| Formula | Symmetry | Case | Functional | Remark | Result |
|---|---|---|---|---|---|
| tetragonal LaRb₅F₈ | #119 | - | ML-r²SCAN | - | bulk modulus of elasticity 33 GPa |
| hexagonal ZnRh₂Sn | #194 | - | ML-r²SCAN | probably metallic, and in good metals electrons carry most of the heat | glass limit of κ_lat 0.8 W/(m K) |
| tetragonal BeZnGe₂Sb₄ | #82 | - | ML-r2SCAN shifted to the HSE06 gap | - | ordinary index no at 589 nm (E ⊥ c) 4.5 |
| orthorhombic Sr₂La₃Cr₃Ti₂O₁₅ | #65 | - | ML-r2SCAN+U | - | hole effective mass along c 5 m0 |
| tetragonal TaB₄ | #127 | - | ML-r²SCAN | - | ε″ (interband, 2 eV) 14 |
| triclinic S₂₀H₁₄Cl₆Hg₃N₄ | #2 | - | ML-r2SCAN + SOC | - | r2SCAN+SOC band gap 2.8 eV |
| monoclinic PdSc₆Se₃As₂ | #12 | - | ML-r²SCAN | - | ε″ (interband, 1.25 eV) 12 |
| monoclinic C₅H₆N₄O₄ | #14 | T/K = 300 | ML-r²SCAN | - | phonon frequency below which 90% of the heat is carried 186 cm^-1 |